Compound; Symmetry; Case; Functional; Result
MgSnO3 (magnesium metastannate); Pm-3m, cubic; (110) surface, from the bulk band edges; ML-r2SCAN meta-GGA; CBM depth below vacuum 5.04 eV
Ca7Zn7InAs7Cl7F3; P-1, triclinic; -; ML-r2SCAN meta-GGA; energy separation between the two highest valence bands 0.008 eV
Fr4Pu2CuCl11; C2/m, monoclinic; -; ML-r2SCAN+U+rVV10 shifted to the HSE06 gap; optical birefringence at 589 nm 0.049
LiAgTe; F-43m; (100) surface; ML-r2SCAN meta-GGA; predicted surface band gap 1.06 eV
TiZnGa; P63/mmc; -; ML-r2SCAN meta-GGA; phonon contribution to the Helmholtz free energy (T = 200 K) 14.1 meV/atom
Pr2W2SeO12; Pm; at 300 K; ML-r2SCAN meta-GGA; lattice thermal conductivity κl in the c direction 1.14 W m-1 K-1
Cs7AsTe2; P6_3/mmc, hexagonal; -; ML-r2SCAN+SOC; conduction-band spin-splitting coefficient α 0.0000 eV Å
CuTeSe2; Pm; -; ML-r2SCAN meta-GGA; absorption cross section per unit volume of a small sphere in water from 400 to 700 nm 16.4 μm²/μm³
Pb2Nb2O7; P2_1/c, monoclinic; -; ML-r2SCAN+U; elastic modulus (E) 111 GPa
Zr5Ge2Te2; Cmce; -; ML-r2SCAN meta-GGA; imaginary part of the interband dielectric function at 1.5 eV 22.3
ScPd3Ag9; C2/m, monoclinic; -; ML-r2SCAN meta-GGA; rms Fermi velocity ⟨v_F²⟩^(1/2) 6.82 ×10⁵ m/s
Sr3NbC2N2; P-62m, hexagonal; -; ML-r2SCAN meta-GGA; ωp,min 0.79 eV
Cs2SnF4; Cmcm; -; ML-r2SCAN meta-GGA; atomic volume 24.7 A^3/atom
HgZnTe2; Pmc2_1, orthorhombic; -; ML-r2SCAN and r2SCAN+rVV10; lattice contribution to the permittivity ε_latt 4.8
NiCoCr4O8; F-43m, cubic; 300 K; ML-r2SCAN+U; lattice thermal conductivity 42 W m-1 K-1
LaO(NO3) (lanthanum oxide nitrate); Amm2, orthorhombic; -; ML-r2SCAN meta-GGA; Poisson's coefficient ν 0.309